- Ca₂TiSn(SO₄)₆ in R3, point defect As(S), in the growth limit that most favours this defect: ML-r²SCAN with HSE06 band edges (remark: further charges may be stable) E_form (EF at midgap) 1.42 eV
- Dy₂OS₂ in P2₁/c, point defect Er(Dy), in the growth limit that most favours this defect: ML-r²SCAN with HSE06 band edges (remark: further charges may be stable) E_form (EF at midgap) 0.06 eV
- RbNa₂BiO₃ in Pmmn, point defect Na(Rb), in the growth limit that most favours this defect: ML-r²SCAN with HSE06 band edges (remark: further charges may be stable) E_form (EF at midgap) 0.48 eV
- Cd₄O₂SeS in I4̄2m, point defect Paᵢ: an ML model of the study of a defect (r²SCAN+rVV10, against HSE06's band edges) (remark: further charges may be stable) defect formation energy (DFE) with EF at the center of the band gap, under defect-favoring growth conditions 1.68 eV
- Ca2Ge3O8 in C2/m, Sb on Ge's site, in the growth that favours it most: ML-r²SCAN with HSE06 band edges (remark: further charges may be stable) E_form (EF at midgap) -0.19 eV
- SrLa₂O₄ in I4̄2d, point defect Oᵢ: an ML model of the study of a defect (r²SCAN, against HSE06's band edges) (remark: further charges may be stable) defect formation energy (DFE) with EF at the center of the band gap, under defect-favoring growth conditions 0.63 eV
- BaSc₂Te₄ in Pnma, point defect V(Te), in the growth limit that most favours this defect: ML-r²SCAN+rVV10 with HSE06 band edges (remark: further charges may be stable) E_form (EF at midgap) 1.09 eV
- Ge(SO₃)₂ in P2₁/c, point defect Al(Ge), in the growth limit that most favours this defect: ML-r²SCAN with HSE06 band edges (remark: further charges may be stable) E_form (EF at midgap) 0.81 eV
- Th₂AlZn₂AgSe₉ in I4̄2m, point defect V(Zn), in the growth limit that most favours this defect: ML-r²SCAN with HSE06 band edges (remark: further charges may be stable) E_form (EF at midgap) 0.67 eV
- Sr₃Po₂Br₂ in R3̄m, point defect Rb(Sr): an ML model of the study of a defect (r²SCAN+rVV10, against HSE06's band edges, with one trapped carrier's self-interaction removed) (remark: further charges may be stable) defect formation energy (DFE) with EF at the center of the band gap, under defect-favoring growth conditions 0.40 eV
- LaSc₃Al₄P₈ in Pc, point defect P(Sc), in the growth limit that most favours this defect: ML-r²SCAN with HSE06 band edges (remark: further charges may be stable) E_form (EF at midgap) 1.58 eV
- CaTc2O4 in Cm, O vacancy, in the growth that favours it most: ML-r²SCAN with HSE06 band edges (remark: further charges may be stable) E_form (EF at midgap) 1.63 eV
- Al₄(P₂O₆)₃ in C2, point defect V(P), in the growth limit that most favours this defect: ML-r²SCAN+rVV10 with HSE06 band edges (remark: further charges may be stable) E_form (EF at midgap) 5.41 eV
- Sc2S3 in P-1, Mn on Sc's site, in the growth that favours it most: ML-r²SCAN with HSE06 band edges (remark: further charges may be stable) E_form (EF at midgap) 0.27 eV
- In2Si2O7 in C2/m, Mg on In's site, in the growth that favours it most: ML-r²SCAN with HSE06 band edges (remark: further charges may be stable) E_form (EF at midgap) 0.86 eV
- Tl₄BaSe₇ in Pmn2₁, point defect Tl(Ba), in the growth limit that most favours this defect: ML-r²SCAN+rVV10 with HSE06 band edges (remark: further charges may be stable) E_form (EF at midgap) 0.47 eV
- MgAl₂Se₄ in R3̄m, point defect Sc(Mg), in the growth limit that most favours this defect: ML-r²SCAN+rVV10 with HSE06 band edges (remark: further charges may be stable) E_form (EF at midgap) -0.51 eV
- SnSi₃O₈ in P2₁, point defect Auᵢ: an ML model of the study of a defect (r²SCAN, against HSE06's band edges) (remark: further charges may be stable) defect formation energy (DFE) with EF at the center of the band gap, under defect-favoring growth conditions 2.32 eV
- Bi₂P₄O₁₃ in C2/c, point defect V(O), in the growth limit that most favours this defect: ML-r²SCAN with HSE06 band edges (remark: further charges may be stable) E_form (EF at midgap) 1.11 eV
- BaSr₃F₈ in Pm3̄m, point defect La(Ba), in the growth limit that most favours this defect: ML-r²SCAN with HSE06 band edges (remark: further charges may be stable) E_form (EF at midgap) -2.72 eV
- SrGa4O7 in Pmn21, O vacancy, in the growth that favours it most: ML-r²SCAN with HSE06 band edges (remark: further charges may be stable) E_form (EF at midgap) -0.25 eV
- Mg₂SnO₄ in Imma, point defect V(Sn), in the growth limit that most favours this defect: ML-r²SCAN with HSE06 band edges (remark: further charges may be stable) E_form (EF at midgap) 6.76 eV
- Ca4Sn3O10 in Fmm2, Mn on Sn's site, in the growth that favours it most: ML-r²SCAN with HSE06 band edges (remark: further charges may be stable) E_form (EF at midgap) 0.33 eV
- Mg₃Si₅As₆ in R3, point defect Clᵢ: an ML model of the study of a defect (r²SCAN+rVV10, against HSE06's band edges) (remark: further charges may be stable) defect formation energy (DFE) with EF at the center of the band gap, under defect-favoring growth conditions 2.25 eV